# Predictions of a model fitted to DFT for possibly hypothetical materials

- amorphous Si94Fe6 oxynitride with 35% N: ML-r2SCAN with HSE06's shift (remark: a learned potential made the glass; this method failed a lab check) predicted Tauc gap energy E<sub>T</sub> 4.46 eV
- NbAs<sub>2</sub>(20-1)/AlInAs<sub>2</sub>(001) [zincblende (100)] interface: ML-r2SCAN+rVV10 with HSE06 band edges (remark: this method failed a lab check) barrier height Φ<sub>Bn</sub> 0.86 eV
- BaPdThTe<sub>3</sub> (No. 63), Se<sub>Th</sub> center: ML-DD-RSH-CAM (remark: further charges may be stable) (+1/0) level relative to the valence band maximum 0.23 eV
- HfVN<sub>2</sub> (No. 123), one hafnium and one vanadium atom with their lattice sites swapped, charge: 0: ML-r²SCAN energy required to interchange two atoms on nearby lattice sites 0.20 eV
- Mn2Nb2O9 (Fdd2): ML-r²SCAN effective mass (holes) 4.1 m0
- junction between InAs and Al<sub>0.3125</sub>Ga<sub>0.6875</sub>P<sub>0.125</sub>Sb<sub>0.875</sub>, pseudomorphic on GaAs(001): ML-HSE06+SOC (remark: this method failed a lab check) band offset CBM(second layer) − CBM(first layer) 0.76 eV
- amorphous Sb10Ga5S85: an ML model of a learned potential ρ 2.63 g/cm^3
- Pd(001) on SiC(110) (zinc blende structure): ML-r2SCAN+rVV10 with HSE06 band edges barrier height Φ<sub>Bn</sub> 0.94 eV
- B1 CsI: ML-r2SCAN+rVV10 effective mass (holes) 2.40 m0
- VAlGe (No. 153): ML-r²SCAN enthalpy of formation -0.23 eV per atom
- Nd<sub>3</sub>FeO<sub>6</sub> (No. 2): ML-r²SCAN high-frequency dielectric constant ε<sub>∞</sub> 4.45
- K2Rb4Ge3As6Se18 (Cc): ML-HSE06 predicted VBM–CBM gap 2.30 eV
- BeAlAsS (No. 160), temperature: 300: ML-r²SCAN isotopically pure average lattice thermal conductivity at room temperature (r2SCAN, BTE) 55 W m-1 K-1
- BaPt3Zn2 (Cmcm): ML-r²SCAN compression modulus 111 GPa
- Ca6MoO8 (Fm-3m): ML-r²SCAN r2SCAN-calculated ε<sub>inf</sub> 3.76
- K<sub>4</sub>Na<sub>3</sub>LiMn<sub>4</sub>S<sub>8</sub> (No. 4): ML-DD-RSH-CAM with spin-orbit coupling predicted VBM–CBM gap 4.44 eV
- F-43m InSb(100) on Pnma CsPbBr3(010): ML-r2SCAN+rVV10 with HSE06 band edges band offset VBM(film) − VBM(substrate) 1.11 eV
- Pd(001)/tetragonal zirconia-structured HfO<sub>2</sub>(001): ML-r2SCAN+rVV10 with HSE06 band edges barrier height Φ<sub>Bn</sub> 2.34 eV
- I-42d ZnSiAs2(101) on I4/mcm RbN3(100): ML-r2SCAN+rVV10 with HSE06 band edges band offset VBM(film) − VBM(substrate) 2.20 eV
- Mg<sub>2</sub>Al<sub>4</sub>Si<sub>5</sub>O<sub>18</sub> (No. 66), Li<sub>Mg</sub> center, optimal growth conditions for forming the defect: ML-r2SCAN with HSE06 band edges (remark: further charges may be stable) ΔH<sub>f</sub> (E<sub>F</sub> = E<sub>VBM</sub> + E<sub>g</sub>/2) 0.39 eV
- Ni<sub>0.77</sub>Lu<sub>0.15</sub>Ta<sub>0.08</sub> metallic glass: ML-r²SCAN (remark: a learned potential made the glass; the modulus is about 15% above a fully relaxed glass's) Young's modulus 110 GPa
- amorphous SiO2/HfO2 with an oxide layer of 75% Sr and 25% Zr: ML-r²SCAN (remark: a learned potential made the glass; this method failed a lab check; the HfO2 is largely crystalline) threshold voltage shift -0.946 V
- Ba<sub>2</sub>PdAg<sub>7</sub> (No. 115): ML-r²SCAN plasma frequency ω<sub>p</sub> 3.99 eV
- Ag<sub>2</sub>SiO<sub>3</sub> (No. 39): ML-HSE06 static relative permittivity 8.3